Q: What does ML-DFT (r2SCAN) give for Ti$_{2}$RuNiPt$_{2}$Ga$_{2}$ [P$\bar{4}$m2, No. 115] (remark: probably metallic, and in good metals electrons carry most of the heat)?
A: The minimum lattice thermal conductivity is 0.9 W/mK.

Q: What does ML-DFT (r2SCAN) give for Ni$_{47}$RhSn$_{16}$ [I4/mmm, No. 139]?
A: The lowest energy among non-FM spin configurations, referenced to FM is 0 meV per magnetic atom.

Q: What does ML-DFT (r2SCAN) give for CaYGe3 [P63/mmc, #194]?
A: The electronic DOS at the Fermi energy is 0.30 per eV per atom.

Task: estimate the ML-DFT (r2SCAN) result for CdAl4As4S [Imm2].
Answer: theoretical density 3.9 g cm⁻³